* W2Re (C2/m): ML-r2SCAN plasma energy ħω_p 6.7 eV
* Ti2Ta2NbB6 (F222): ML-r2SCAN plasma energy ħω_p 4.2 eV